Surrogate-model predictions

crystal; symmetry; system; theory; remark; result
4H-SiC; P63mc; Cl on C's site next to Te on Si's site; surrogate HSE06; shallow levels aren't counted; charge-state transition level (0/+) referenced to the VBM 2.59 eV
baddeleyite-type HfO2; -; iodine–sodium complex (I(O)–Na(i)); ML-estimated HSE06; shallow levels aren't counted; charge-state transition level (4+/6+) referenced to the VBM 0.24 eV
rhombohedral LaAlO3; -; beryllium–calcium complex (Be(La)–Ca(La)); surrogate HSE06; shallow levels aren't counted; charge-state transition level (-/0) referenced to the VBM 0.77 eV
α-quartz GeO2; -; silver–vacancy complex (Ag(Ge)–V(O)); surrogate HSE06; shallow levels aren't counted; charge-state transition level (+/2+) referenced to the VBM 0.28 eV
beta-Ga2O3; -; titanium–gallium complex (Ti(Ga)–Ga(i)); ML-estimated HSE06; shallow levels aren't counted; charge-state transition level (+/3+) referenced to the VBM 3.63 eV
cubic Y2O3; Ia-3; P on Y's site next to interstitial Na; ML-predicted HSE06; shallow levels aren't counted; charge-state transition level (+/3+) referenced to the VBM 3.49 eV
BN; F-43m; Sb on B's site next to a vacancy of B; ML-HSE06; shallow levels aren't counted; charge-state transition level (+/2+) referenced to the VBM 0.48 eV
sapphire (Al2O3); -; lithium–vacancy complex (Li(Al)–V(O)); ML-predicted HSE06; shallow levels aren't counted; charge-state transition level (+/2+) referenced to the VBM 0.57 eV
zinc-blende InP; F-43m; Ga on P's site next to interstitial P; estimated HSE06; shallow levels aren't counted; charge-state transition level (0/+) referenced to the VBM 1.05 eV
baddeleyite (ZrO2); -; barium–tungsten complex (Ba(Zr)–W(Zr)); surrogate HSE06; shallow levels aren't counted; charge-state transition level (2+/3+) referenced to the VBM 0.27 eV
HfZrO4; Pc; Mg on Hf's site next to Re on Zr's site, an ordered alloy; ML-estimated HSE06; shallow levels aren't counted; charge-state transition level (3-/2-) referenced to the VBM 4.85 eV
α-quartz SiO2; P3_221; carbon–tellurium complex (C(O)–Te(O)); ML-predicted HSE06; shallow levels aren't counted; charge-state transition level (2+/3+) referenced to the VBM 0.18 eV